ML-HSE gives triclinic Ni₃In₂AlNd₉S₂₁ [P1̄] an ε_∞ of 6.79.
ML-HSE predicts that HfVRhAl [F-43m] has an ε_∞ of 18.9.
ML-r2SCAN and r2SCAN+rVV10 predicts that tetragonal Zr₃Po₃Se₄O₈ [P42₁2] has an ε_∞ of 9.5.
ML-HSE predicts that tetragonal ZrNa₆O₅ [I4mm] has an ε_∞ of 2.73.